Estimates, from a fitted model

Columns: ML-estimated fundamental gap [eV]; ML-estimated bulk modulus [GPa]; ML-estimated θ_D [K]; ML-estimated formation enthalpy per atom [eV atom⁻¹]
orthorhombic Ba1.94Sr0.06MgAsP (Cmc2_1): 1.33, 40, 236, -1.2
HgBeS2: 2.49, 79, 273, -0.67
Li0.9Zn0.14Ge1.86Ga0.1N3: 3.68, 140, 623, -0.51
Li2Ag2SnS4: 2.31, 38, 237, -0.73
Au0.1Cs2.9AlP2: 1.39, 18, 141, -0.65
Rb0.85K0.15Cl: 8.06, 17, 174, -2.2
CsNdZnSe3: 2.52, 25, 176, -1.6
BaSb2As2O11: 3.57, 56, 352, -1.8
Li4Mg0.8Hg0.2Ge2Se6: 2.28, 38, 240, -1.0
CdIrO3: 0.27, 190, 347, -1.1
ordered In0.875Al0.125Sb: 0.44, 48, 211, -0.17
BaAsSe3: 1.76, 26, 178, -1.1
K5Au0.97Pt0.03P2: 1.11, 21, 197, -0.46
CsW3AsO11: 3.27, 59, 277, -2.1
Ca3S4: 2.73, 54, 372, -2.0
tetragonal CuIn0.27Al0.73Te1.97Se0.03 (I-42d): 1.67, 50, 219, -0.42
triclinic CrH15As2O14 (P-1): 3.49, 27, 382, -1.2
Cu1.93Zn0.98Si1.03Se3S: 2.42, 78, 285, -0.57
rhombohedral Sc2.95Fe0.05AlO6 (R-3): 4.47, 200, 717, -3.8
Ba3Sc2RuO9: 1.75, 150, 465, -3.0
ScCoO3: 1.72, 220, 616, -2.6
B0.14Ga0.86As: 1.42, 80, 354, -0.34
cubic Ba0.8Sr0.2LiF3 (Pm-3m): 10.26, 72, 406, -3.8
Rb2Co(SeO3)2: 3.58, 41, 280, -1.4